These notes report only estimates from a machine-learned model of what the named methods would give, not calculations or measurements. Some random noise has been added.

In the ML-estimated HSE06 description of the complex formed when the O_i defect joins the vacancy-dopant cluster SeV in α-germanium (remark: all defects neutral), the incremental interstitial binding energy is 2.0 eV.
For the separation energy per unit area (after relaxation, impurity kept on the side that minimizes the energy) of RuAl(110) on Si3N4(10-10) (β-silicon nitride structure) with an amount of aluminum equivalent to 0.56 ML trapped beneath the film (remark: this method failed its lab check), ML-estimated r2SCAN+rVV10 yields 2.3 J/m^2.
Result for silver at an interstitial site sitting between the Ir film and the Si(001) surface (remark: an idealized interface), ML-estimated r2SCAN level, segregation energy: about -2.3 eV.
The ML-estimated r2SCAN+rVV10 impurity-modified work of separation for a layer of Ni(001) on a substrate of LiTaO3(11-20) (lithium niobate structure) with nitrogen impurities at 4.9e14 cm⁻² sandwiched between them (remark: this method failed a lab check: a work of adhesion's change between two substrates) is 1.1 J/m^2.
Q: What is the ML-estimated HSE06 trap binding energy (last interstitial only, all species neutral, positive if trapped) for a single platinum interstitial held at the vacancy-centred In4V cluster in diamond-cubic germanium? A: 1.53 eV.
For Ti(0001) in contact with LaScO3(010) (orthorhombic perovskite structure) across an interface containing 12.2 atoms/nm² of magnesium (remark: this method failed a lab check: a work of adhesion's change between two substrates), the ML-estimated r2SCAN+rVV10 relaxed work of separation (cost per unit area of detaching the film, with the impurity on the more favourable face) is about 1.96 J/m^2.
Evaluating the association energy (positive means attraction) for neutral pair from neutral constituents for Br on Si's site next to C on Ge's site in zinc-blende SiGe (F-43m, an ordered alloy) with ML-estimated HSE06 gives 1.3 eV.
In this work, the segregation energy for the Cu_i defect at the interface that Si(001) forms with V2C (relaxed from COD 1533881) (remark: an idealized interface) at the ML-estimated r2SCAN level is about -1.7 eV.
The value we adopt for the ML-estimated HSE06 E_b (positive = bound) for neutral defects of a vacancy of O next to interstitial Sc in ZrSiO4 (I41/amd) is 1.5 eV.
Method: ML-estimated HSE06; property: binding energy Eb (neutral pair from neutral constituents, positive if bound); structure: C on O's site next to Cu on Zr's site in HfZrO4 (Pc, an ordered alloy); value: 3.24 eV.
For reference, the ML-estimated HSE06 incremental interstitial binding energy for the complex formed when iron at an interstitial site joins a vacancy with three C on neighbouring lattice sites in diamond-cubic Ge (remark: all defects neutral) is 3.6 eV.
[ML-estimated r2SCAN] The relaxed film-substrate work of separation for a film of Au(111) on Sc2O3(110) (bixbyite structure) with 1.3e15 atoms/cm² of zirconium at the interface (remark: not checked against measurements) is about 1.8 J/m^2.
For silver at an interstitial site next to sulfur at an interstitial site in bixbyite In₂O₃ (Ia-3), the pairing energy for neutral defects (positive means attraction) at the ML-estimated HSE06 level of theory is 1.3 eV.
Within ML-estimated HSE06, the pair binding energy (> 0 is attractive) for neutral pair from neutral constituents for hafnium incorporated on the titanium sublattice complexed with bromine incorporated on the oxygen sublattice in rutile (titanium(IV) oxide) comes to 0.54 eV.
